These calculated values have been blurred a little, so none is exact

w-aluminum nitride, carbon substituting for nitrogen (C_N) by approximate hybrid DFT (HSE06) -> (0/+) level relative to the valence band maximum 0.77 eV
cubic diamond (carbon), substitutional beryllium atom paired with a substitutional phosphorus atom (Be_C–P_C) by approximate hybrid DFT (HSE06) -> binding energy E_b (E_F at midgap, positive means attraction) 1.99 eV
hafnon (hafnium silicate), aluminum substituting for silicon paired with yttrium substituting for hafnium (Al_Si–Y_Hf) by approximate hybrid DFT (HSE06) -> (2−/−) level relative to the valence band maximum 1.32 eV
alpha-gallium nitride, calcium substituting for gallium paired with magnesium substituting for gallium (Ca_Ga–Mg_Ga) by approximate hybrid DFT (HSE06) -> binding energy E_b (neutral pair from neutral constituents, positive means attraction) 1.05 eV
zinc-blende ZnS (F-43m, No. 216), interstitial silicon (Si_i) diffusion, +4 charge state by approximate DFT (r2SCAN) (remark: In r2SCAN a form with the displaced host atom further from the guest, or the host further rearranged, lies up to 0.5 eV below the lowest compact form) -> ΔE_m for 3D migration 2.13 eV
CuAu-I ordered As2GaIn, silicon substituting for indium paired with a vacant arsenic site (Si_In–Va_As), ordered alloy by approximate hybrid DFT (HSE06) (remark: the host may rearrange around Si_In–v_As(0)) -> (0/2+) level relative to the valence band maximum 0.35 eV
bixbyite In2O3 (Ia-3), Al on In's site next to Si on In's site by approximate hybrid DFT (HSE06) (remark: the host may rearrange around Al_In–Si_In(+3)) -> binding energy E_b (Fermi level at the host's own trapped hole's level, positive means attraction) 0.86 eV
HfO2 (Pca21), N migration by the interstitial mechanism, polar orthorhombic, charge -3 by approximate DFT (r2SCAN) (remark: r2SCAN's barrier changed by -0.35 eV from the smaller supercell to the larger, so it may not be converged in the cell's size) -> migration energy (E_m) parallel to [0 0 1] 1.25 eV
silicon-I, substitutional arsenic atom paired with a substitutional carbon atom (As_Si–C_Si) by approximate hybrid DFT (HSE06) -> (−/0) level relative to the valence band maximum 0.51 eV
3C-SiC (F-43m), C vacancy by approximate hybrid DFT (HSE06) -> (+/2+) level relative to the valence band maximum 1.13 eV
monoclinic HfZrO4 (HZO) (Pc, No. 7), magnesium substituting for hafnium paired with yttrium substituting for hafnium (Mg_Hf–Y_Hf), ordered alloy by approximate hybrid DFT (HSE06) (remark: Mg_Hf–Y_Hf can rearrange into a lower defect; the host may rearrange around Mg_Hf(+1); a lower state of Mg_Hf(+1) may be missing) -> binding energy E_b (Mg_Hf⁺ + Y_Hf⁻ -> (Mg_Hf–Y_Hf)⁰, positive means attraction) 1.1 eV
alpha-alumina (R-3c, No. 167), germanium substituting for aluminum paired with yttrium substituting for aluminum (Ge_Al–Y_Al) by approximate hybrid DFT (HSE06) (remark: Ge_Al–Y_Al(-3) may not be converged; some electrons of Ge_Al–Y_Al(-3) may be the host's own; some electrons of Ge_Al(-3) may be the host's own) -> binding energy E_b (Ge_Al³⁻ + Y_Al⁰ -> (Ge_Al–Y_Al)³⁻, positive means attraction) 0.36 eV
monoclinic InGaZnO4 (IGZO) (P2/m, No. 10), gallium on the zinc site paired with tungsten substituting for indium (Ga_Zn–W_In), ordered alloy by approximate hybrid DFT (HSE06) -> binding energy E_b (neutral pair from neutral constituents, positive means attraction) 0.11 eV
wurtzite zinc oxide, magnesium substituting for zinc paired with sulfur substituting for oxygen (Mg_Zn–S_O) by approximate hybrid DFT (HSE06) -> binding energy E_b (neutral pair from neutral constituents, positive means attraction) -0.1 eV
cubic gallium arsenide, copper substituting for gallium paired with tin substituting for gallium (Cu_Ga–Sn_Ga) by approximate hybrid DFT (HSE06) -> binding energy E_b (Cu_Ga²⁻ + Sn_Ga⁺ -> (Cu_Ga–Sn_Ga)⁻, positive means attraction) 0.81 eV
diamond-cubic Ge (Fd-3m), Bi on Ge's site next to Ga on Ge's site by approximate hybrid DFT (HSE06) -> binding energy E_b (neutral pair from neutral constituents, positive means attraction) 0.79 eV
Al (Fm-3m), He migration by the interstitial mechanism, fcc by approximate DFT (r2SCAN) -> ΔE_m for 3D migration 0.36 eV
zinc-blende aluminum arsenide, oxygen substituting for arsenic paired with a vacant arsenic site (O_As–Va_As) by approximate hybrid DFT (HSE06) (remark: the host may rearrange around O_As–v_As(+2); O_As–v_As can rearrange into a lower defect) -> binding energy E_b (O_As⁺ + Va_As⁺ -> (O_As–Va_As)²⁺, positive means attraction) 0.08 eV
2H-molybdenum disulfide, molybdenum–sulfur divacancy (Va_Mo–Va_S) by approximate hybrid DFT (HSE06) -> binding energy E_b (Va_Mo⁻ + Va_S⁻ -> (Va_Mo–Va_S)²⁻, positive means attraction) 2.4 eV
α-quartz silica, nitrogen substituting for oxygen paired with phosphorus substituting for silicon (N_O–P_Si) by approximate hybrid DFT (HSE06) (remark: the host may rearrange around N_O–P_Si(-2)) -> binding energy E_b (E_F at the CBM, positive means attraction) -0.15 eV
h-boron nitride (P63/mmc, No. 194), carbon substituting for nitrogen paired with the hydrogen interstitial (C_N–H_i) by approximate hybrid DFT (HSE06) -> binding energy E_b (C_N⁻ + H_i⁺ -> (C_N–H_i)⁰, positive means attraction) 2.88 eV
cubic MgO (magnesium oxide) (Fm-3m, No. 225), boron substituting for magnesium paired with titanium substituting for magnesium (B_Mg–Ti_Mg) by approximate hybrid DFT (HSE06) (remark: B_Mg–Ti_Mg can rearrange into a lower defect) -> (0/+) level relative to the valence band maximum 5.56 eV
monoclinic zirconia (P21/c, No. 14), hafnium substituting for zirconium paired with magnesium substituting for zirconium (Hf_Zr–Mg_Zr) by approximate hybrid DFT (HSE06) (remark: the host may rearrange around Hf_Zr–Mg_Zr(+1)) -> (0/+) level relative to the valence band maximum 0.16 eV
bixbyite yttrium oxide, aluminum substituting for yttrium paired with zirconium substituting for yttrium (Al_Y–Zr_Y) by approximate hybrid DFT (HSE06) -> binding energy E_b (Al_Y⁺ + Zr_Y⁺ -> (Al_Y–Zr_Y)²⁺, positive means attraction) -0.05 eV